| compound | space group | system | functional | remark | result |
|---|---|---|---|---|---|
| Ac3PaP2N8 | #55 | absolute temperature 300 K | ML-DFT-r2SCAN | - | isotopically pure lattice thermal conductivity 4 W/(m K) |
| a-Hf21.1Ga14.7O64.2 | - | - | ML-DFT-r2SCAN | a learned potential made the glass | static dielectric constant 16 |